## In3SeSb2 (space group Ibca)
ML-r²SCAN+rVV10 results
reflectivity at the dip wavelength: 51.0 %

## Ga₄La₂MgPd₃ (space group P4̄m2, No. 115)
ML-DFT-r2SCAN results
reflectivity at the dip wavelength: 39.9 %

## BFe₄Sb₂ (space group I4/mcm, No. 140)
ML-DFT-r2SCAN results
reflectivity at the dip wavelength: 46.0 %

## Au₁₁HfNi (space group C2/m, No. 12)
ML-DFT-r2SCAN results
reflectivity at the dip wavelength: 52.6 %